(1 0 0)-oriented Cs2UI5Cl surface in I4mm, #107, from the bulk band edges | ML-HSE06 | ionization potential: 6.49 eV
(0 1 0)-oriented LaB3O6 surface in Ibam, #72, from the bulk band edges | ML-HSE06 | ionization potential: 8.15 eV
AgLuCl4 in P2/c, (100) surface, from the bulk band edges | ML-r2SCAN+rVV10 | ionization potential: 7.02 eV
BiGeSe4 in C2/c, (20-1) surface, from the bulk band edges | ML-HSE06 | ionization potential: 5.76 eV
(11-20)-oriented ordered CaTe0.8S0.2 surface in R3m, #160, from the bulk band edges | ML-r2SCAN+rVV10 | ionization potential: 5.19 eV
(0 1 0)-oriented Ti2Sn2P4SeO18 surface in C2, #5, from the bulk band edges | ML-HSE06 | ionization potential: 8.29 eV
(1 1 -1)-oriented ordered In0.8Al0.2N surface in P21, #4, from the bulk band edges | ML-HSE06 | ionization potential: 5.82 eV
(1 0 0)-oriented NaPrP2S6 surface in P21/c, #14, from the bulk band edges | ML-r2SCAN (remark: 4f levels left out) | ionization potential: 6.31 eV